Machine-learning estimates for known or invented materials (not simulated directly):

Calculations on In0.9375Ga0.0625As/Al0.5Ga0.5As on GaAs0.6875Sb0.3125(001) with ML-HSE06+SOC (remark: this method failed a lab check) yield a hole barrier from In0.9375Ga0.0625As into Al0.5Ga0.5As of 0.37 eV. With ML-HSE06+SOC, we obtain for Zn0.75Cd0.25Te/In0.125Al0.8125Ga0.0625As0.5Sb0.5 on InP(001) (remark: this method failed a lab check) a hole barrier from Zn0.75Cd0.25Te into In0.125Al0.8125Ga0.0625As0.5Sb0.5 of 0.04 eV.